ML estimates for materials that may not exist

| Compound | Symmetry | Functional | Result |
|---|---|---|---|
| Sr2MgSi2O7 | P21/c | ML-HSE06 hybrid DFT | clamped-ion dielectric permittivity ε(∞) 2.7 |
| ErMoO₄ | Pbcn, orthorhombic | ML-r²SCAN+U and HSE06 | clamped-ion dielectric permittivity ε(∞) 5.1 |
| As₆BaHf₄O₂₄ | R3̄, rhombohedral | ML-HSE06 hybrid DFT | clamped-ion dielectric permittivity ε(∞) 2.9 |
| KAlW2O8 | P-3m1 | ML-r2SCAN meta-GGA | ε_∞ (r2SCAN) 2.8 |